| Compound | Theory | Remark | Ideal work of separation [J/m²] |
|---|---|---|---|
| bilayer SbAsO4 | ML-r2SCAN+rVV10 | this method failed a lab check | 0.44 |
| bilayer CaHI | ML-r2SCAN+rVV10 | this method failed a lab check | 0.23 |